Estimated by a model fitted to DFT

ML-predicted r2SCAN+rVV10 gives Pt3Sn(111) on TaN(10−10) (tungsten carbide structure) (remark: this method has passed no lab check, and failed one on pairs that react) a reversible work per unit area to separate the interface into two free surfaces of 1.57 J m-2.